Machine-learning estimates, not calculations

According to surrogate HSE06, a nearest-neighbor pair of O on the Zr site and substitutional F on the O sublattice in monoclinic ZrO2 (remark: shallow levels aren't counted) has a -3/-4 thermodynamic level (from VBM) of 4.97 eV.